Surrogate-model predictions for materials that may not exist:

We ran ML-r²SCAN+rVV10 with HSE06 band edges on a film of PtP$_{2}$ (110) on KErTe$_{2}$ (0001) (remark: 4f levels left out) and found that its valence-band edge of PtP$_{2}$ above that of KErTe$_{2}$ is -1.21 eV.
When a film of YBO$_{3}$ (100) on Mg$_{2}$GeO$_{4}$ (110) is calculated with ML-r²SCAN+rVV10 with HSE06 band edges, the valence-band edge of YBO$_{3}$ above that of Mg$_{2}$GeO$_{4}$ is 0.06 eV.